Neural-network predictions for known or invented materials (not calculations):

[ML-r2SCAN] Ca4WRh3 (P4/mmm): elastic constant C33 = 88 GPa